| Formula | Space group | Theory | Electron Frohlich coupling |
|---|---|---|---|
| trigonal KRb₂Cu₃F₁₂ | P3̄m1 | ML-DFT-r2SCAN | 8.7 |